Calculated results with some random noise added

{"compound": "4H-silicon carbide", "system": "C antisite on the Si site paired with interstitial O", "method": "approximate HSE", "remark": "C_Si–O_i can rearrange into a lower defect", "Eb (EF = Ev + Eg/2, positive if bound) [eV]": 1.4}
{"compound": "C-type yttrium oxide", "system": "Hf-on-Y substitution paired with an O self-interstitial", "method": "approximate HSE", "Eb (Hf_{Y}⁺ + Oᵢ⁰ -> (Hf_{Y}-Oᵢ)⁺, positive if bound) [eV]": 0.05}
{"compound": "Si (silicon)", "system": "substitutional Au paired with interstitial Li", "method": "approximate HSE", "Eb (neutral pair from neutral constituents, positive if bound) [eV]": 0.91}
{"compound": "alpha-quartz silica", "system": "F-on-O substitution paired with a Hf-on-Si substitution", "method": "approximate HSE", "Eb (F_{O}⁻ + Hf_{Si}⁰ -> (F_{O}-Hf_{Si})⁻, positive if bound) [eV]": 0.5}
{"compound": "AlN (aluminum nitride)", "system": "Si-on-Al substitution paired with an Y-on-Al substitution", "method": "approximate HSE", "Eb (neutral pair from neutral constituents, positive if bound) [eV]": 0.59}
{"compound": "quartz-type germanium dioxide", "system": "Si-on-Ge substitution paired with interstitial H", "method": "approximate HSE", "Eb (Si_{Ge}⁰ + Hᵢ⁺ -> (Si_{Ge}-Hᵢ)⁺, positive if bound) [eV]": -0.19}
{"compound": "GaN (gallium nitride)", "system": "F-on-N substitution paired with a S-on-N substitution", "method": "approximate HSE", "Eb (F_{N}⁰ + S_{N}⁺ -> (F_{N}-S_{N})⁺, positive if bound) [eV]": 0.54}
{"compound": "monoclinic hafnium oxide", "space_group": "P2₁/c", "system": "hafnium–oxygen divacancy", "method": "approximate HSE", "remark": "the host may rearrange around v_Hf–v_O(0); the host may rearrange around v_Hf(-2)", "Eb (V_{Hf}²⁻ + V_{O}²⁺ -> (V_{Hf}-V_{O})⁰, positive if bound) [eV]": 2.24}
{"compound": "monoclinic gallium oxide", "system": "N-on-O substitution paired with a Ga self-interstitial", "method": "approximate HSE", "Eb (N_{O}⁻ + Gaᵢ³⁺ -> (N_{O}-Gaᵢ)²⁺, positive if bound) [eV]": 2.22}
{"compound": "zircon-type hafnium silicate", "system": "oxygen divacancy", "method": "approximate HSE", "Eb (V_{O}⁰ + V_{O}⁰ -> (V_{O}-V_{O})⁰, positive if bound) [eV]": 0.15}
{"compound": "InP (indium phosphide)", "system": "N-on-P substitution paired with the P vacancy", "method": "approximate HSE", "Eb (neutral pair from neutral constituents, positive if bound) [eV]": -0.29}
{"compound": "hexagonal boron nitride", "system": "Mg-on-B substitution paired with a N antisite on the B site", "method": "approximate HSE", "remark": "Mg_B–N_B(-2) has rearranged away from the named sites; some electrons of Mg_B–N_B(-2) may be the host's own; the host may rearrange around Mg_B–N_B(-2); the host may rearrange around N_B(-1)", "Eb (Mg_{B}⁻ + N_{B}⁻ -> (Mg_{B}-N_{B})²⁻, positive if bound) [eV]": 0.73}
{"compound": "sinoite (disilicon dinitride oxide)", "system": "B-on-Si substitution paired with a C-on-N substitution", "method": "approximate HSE", "remark": "B_Si–C_N(+2) has rearranged away from the named sites; the host may rearrange around B_Si–C_N(+2); B_Si–C_N can rearrange into a lower defect", "Eb (B_{Si}⁺ + C_{N}⁺ -> (B_{Si}-C_{N})²⁺, positive if bound) [eV]": 2.38}
{"compound": "ZnTe (zinc telluride)", "system": "Cl-on-Te substitution paired with the Zn vacancy", "method": "approximate HSE", "remark": "the host may rearrange around Cl_Te(-1)", "Eb (n-type limit, EF = Ec, positive if bound) [eV]": 0.32}
{"compound": "cubic boron arsenide", "space_group": "F4̄3m", "system": "Be-on-B substitution paired with the B vacancy", "method": "approximate HSE", "Eb (Be_{B}⁻ + V_{B}⁰ + h⁺ -> (Be_{B}-V_{B})⁰, positive if bound) [eV]": 0.57}
{"compound": "diamond (carbon)", "system": "substitutional O paired with substitutional O", "method": "approximate HSE", "Eb (O_{C}⁰ + O_{C}⁺ -> (O_{C}-O_{C})⁺, positive if bound) [eV]": 5.35}
{"compound": "monoclinic ZrO2", "space_group": "P21/c", "system": "C on O's site next to a vacancy of O", "method": "approximate HSE", "Eb (neutral pair from neutral constituents, positive if bound) [eV]": 3.96}
{"compound": "ordered Hf₀.₅Zr₀.₅O₂", "space_group": "Pc", "system": "La-on-Zr substitution paired with a W-on-Hf substitution, ordered alloy phase", "method": "approximate HSE", "Eb (La_{Zr}⁻ + W_{Hf}²⁻ -> (La_{Zr}-W_{Hf})³⁻, positive if bound) [eV]": -0.28}
{"compound": "MgO (magnesium oxide)", "system": "Ga-on-Mg substitution paired with a Sc-on-Mg substitution", "method": "approximate HSE", "Eb (n-type limit, EF = Ec, positive if bound) [eV]": 0.08}
{"compound": "Cu₂O (cuprous oxide)", "space_group": "Pn3̄m", "system": "N-on-O substitution paired with a N-on-O substitution", "method": "approximate HSE", "Eb (N_{O}⁻ + N_{O}⁻ -> (N_{O}-N_{O})²⁻, positive if bound) [eV]": -0.05}
{"compound": "wurtzite BeO", "space_group": "P63mc", "system": "Li on Be's site next to Li on Be's site", "method": "approximate HSE", "Eb (Li_{Be}⁻ + Li_{Be}⁰ -> (Li_{Be}-Li_{Be})⁻, positive if bound) [eV]": 0.13}
{"compound": "sapphire (alumina)", "system": "F-on-O substitution paired with a Zn-on-Al substitution", "method": "approximate HSE", "Eb (F_{O}⁻ + Zn_{Al}⁻ -> (F_{O}-Zn_{Al})²⁻, positive if bound) [eV]": 1.08}
{"compound": "GaAs (gallium arsenide)", "system": "Ga vacancy paired with interstitial H", "method": "approximate HSE", "remark": "v_Ga–H_i can rearrange into a lower defect; v_Ga can rearrange into a lower defect", "Eb (neutral pair from neutral constituents, positive if bound) [eV]": 2.98}
{"compound": "CaF₂ (calcium fluoride)", "space_group": "Fm3̄m", "system": "F vacancy paired with interstitial H", "method": "approximate HSE", "remark": "the atom fills the vacancy", "Eb (V_{F}⁺ + Hᵢ⁻ -> (V_{F}-Hᵢ)⁰, positive if bound) [eV]": 2.54}
{"compound": "2H-molybdenum disulfide", "space_group": "P6₃/mmc", "system": "Cl-on-S substitution paired with a F-on-S substitution", "method": "approximate HSE", "Eb (Cl_{S}⁺ + F_{S}⁰ -> (Cl_{S}-F_{S})⁺, positive if bound) [eV]": 0.56}
{"compound": "hexagonal lanthanum oxide", "system": "Si-on-La substitution paired with interstitial H", "method": "approximate HSE", "Eb (Si_{La}⁺ + Hᵢ⁻ -> (Si_{La}-Hᵢ)⁰, positive if bound) [eV]": 0.47}
{"compound": "rutile tin dioxide", "system": "In-on-Sn substitution paired with a N-on-O substitution", "method": "approximate HSE", "remark": "In_Sn–N_O(+4) may not be converged; N_O(+4) may not be converged; the host may rearrange around N_O(+4)", "Eb (In_{Sn}⁰ + N_{O}⁴⁺ -> (In_{Sn}-N_{O})⁴⁺, positive if bound) [eV]": 3.46}
{"compound": "InGaZnO₄ (IGZO)", "space_group": "P2/m", "system": "Mg-on-Zn substitution paired with a Zn antisite on the Ga site, ordered alloy phase", "method": "approximate HSE", "Eb (neutral pair from neutral constituents, positive if bound) [eV]": -0.78}
{"compound": "tetragonal SrTiO3", "space_group": "I4/mcm", "system": "F on O's site next to La on Sr's site", "method": "approximate HSE", "remark": "sensitive to the host's soft mode; the perfect host can distort, which the reference lacks", "Eb (neutral pair from neutral constituents, positive if bound) [eV]": 0}
{"compound": "GaP (gallium phosphide)", "system": "Zn-on-Ga substitution paired with interstitial H", "method": "approximate HSE", "Eb (p-type limit, EF = Ev, positive if bound) [eV]": 1.36}
{"compound": "zinc-blende Si₀.₅Ge₀.₅", "system": "interstitial F paired with interstitial O, ordered alloy phase", "method": "approximate HSE", "remark": "F_i(+1) can rearrange into a lower defect; F_i can rearrange into a lower defect", "Eb (p-type limit, EF = Ev, positive if bound) [eV]": 0.77}
{"compound": "CdTe (cadmium telluride)", "system": "Cd vacancy paired with interstitial H", "method": "approximate HSE", "Eb (p-type limit, EF = Ev, positive if bound) [eV]": 1.06}